According to ML-r²SCAN+rVV10, the bismuth gallium selenide BiGaSe₃ (Pnma) has a hole eff. mass of 1.16 mₑ.
According to ML-HSE06, the sodium iron molybdenum oxide Na₂FeMoO₄ (P2/m) has a high-frequency dielectric constant of 4.49.
According to ML-r2SCAN, CaYSc2 (P4mm) has an E_form of 0.11 eV/atom.
According to ML-r2SCAN, the silver cadmium fluoride AgCd₃F₈ (Cm) has a predicted band gap of 0.77 eV.